Neural-network predictions for possibly hypothetical materials

Formula & Symmetry & System & Method & Remark & Result \\
\hline
CaCN2(01-12)/LaMg2(111) stack & - & - & ML-r²SCAN+rVV10 & this method failed a lab check & work of separation 0.9 J/m² \\
AgInSnTe4 & I-4 & at 300 K & ML-r²SCAN+rVV10 & - & isotopically pure lattice thermal conductivity 2.0 W/(m K) \\
Sr7As28IrPd7 & Cmce & - & ML-DFT (r2SCAN) & - & formation energy -0.6 eV/atom \\
melt-quenched amorphous Al-N-H (11 at.% N and 4 at.% H, balance Al, density 2.191 g/cm³) & - & - & ML-r²SCAN+rVV10 & a learned potential made the glass & Young's modulus 101 GPa \\
Li4La6Co9Si15Au & P-6m2 & Co–Si antisite pair, charge: 0 & ML-DFT (r2SCAN) & - & energy to exchange two nearby atoms 0.9 eV \\
TiAs & P63/mmc & (20-23) surface & ML-DFT (r2SCAN) & - & surface energy 1.4 J/m2 \\
H14C4N6O7 & P21 & - & ML-DFT (r2SCAN) & without LO-TO splitting & highest zone-center phonon 3678 cm-1 \\
Li5Ti4Nb5SiO25 & P1 & - & ML-DFT (r2SCAN) & - & shear modulus 70 GPa \\
KNbO3/NaxAg1−xSbO3 (x = 0.5) interface grown on PrScO3(001) & - & - & an ML model of a dielectric-dependent hybrid with spin–orbit coupling & this method failed a lab check & hole barrier from the first layer into the second -0.4 eV \\
a-Al2O3/Hf3Sb interface, with 4.5 O/nm² at the interface & - & - & ML-DFT (r2SCAN) & a learned potential made the glass; this method failed a lab check & effective work function 3.7 eV \\
SrPS3 & P21/c & Vac_{P} center, growth conditions giving the lowest defect formation energy & ML-r²SCAN+rVV10 with HSE06 band edges & further charges may be stable & formation energy with Fermi level in mid gap 1.9 eV \\
VNbC & C2/m & - & ML-DFT (r2SCAN) & - & plasma frequency 3.3 eV \\
CaFeAl9 & P63/mmc & - & ML-DFT (r2SCAN) & - & formation energy -0.2 eV/atom \\
Au(111)/single-layer SnO contact & - & - & ML-r²SCAN+rVV10 & - & unrelaxed work of separation 1.1 J/m² \\
Cs2SiO2F2 & Pnma & - & ML-hybrid DFT (HSE06) & - & estimated band gap 6.2 eV \\
InGaZnO4(11-20) covered by CoPt(001) & - & - & ML-r²SCAN+rVV10 with HSE06 band edges & this method failed a lab check & electron barrier 0.1 eV \\